Task: estimate the ML-HSE06 hybrid DFT result for HfWRe2N6 (Amm2).
Answer: predicted electronic band gap 0.50 eV

Q: What does ML-HSE06 hybrid DFT give for W2Se (Pnma)?
A: The predicted electronic band gap is 0.00 eV.

Q: What does ML-HSE06 hybrid DFT give for W3RhB3 (Cmcm)?
A: The predicted electronic band gap is 0.00 eV.

Task: estimate the ML-G0W0 with spin-orbit coupling result for Ba9Ca20V2HgO35 (P-1).
Answer: predicted electronic band gap 3.33 eV